# Values estimated by a neural network for materials that may not exist (not calculations)

crystal & symmetry & system & functional & remark & result \\
\hline
amorphous Ge39Sb7Se46S8 & - & - & ML-r²SCAN+D3 & a learned potential made the glass & formation energy E$_f$ -0.15 eV per atom \\
(110)-oriented tetragonal MgZrIrPt surface & I$\bar{4}$m2, No. 119 & - & ML-r2SCAN & - & surface energy γ 1.83 J/m^2 \\
largely disordered Hf$_3$Sr/Al$_2$O$_3$ gate stack & - & - & ML-r2SCAN & a learned potential made the glass & work of adhesion W$_{ad}$ for rigid separation 4.07 J/m^2 \\
Amm2 KNbO3(010) on P21/m Nb2Se3(10-1) & - & - & ML-r²SCAN+rVV10 & this method failed a lab check & ideal work of separation 0.57 J/m^2 \\
melt-quenched amorphous Zn$_{0.6}$Si$_{0.4}$O$_{1.4}$ & - & - & ML-r²SCAN with HSE06's shift & a learned potential made the glass; this method failed a lab check & predicted E$_g$ (Tauc) 3.75 eV \\
monoclinic Ba$_4$Sr$_6$Te$_5$O$_5$ & C2/m, No. 12 & Te$_{i}$ & ML-r²SCAN+rVV10 with HSE06 band edges & further charges may be stable & acceptor ionization energy (1−/0) 2.00 eV \\
amorphous Nb63Ti33Ga4 oxide & - & - & ML-r²SCAN with HSE06's shift & a learned potential made the glass; this method failed a lab check & predicted E$_g$ (Tauc) 4.12 eV \\
cubic ZrNi$_2$Zn$_{20}$ & Fd$\bar{3}$m, No. 227 & - & ML-r2SCAN & - & predicted bandgap energy 0.00 eV \\